Estimated by a model fitted to DFT

rhombohedral B₆As(0001) on cubic SrSe(100) was studied in ML-estimated r2SCAN+rVV10, where its work of separation equals 0.9 J/m².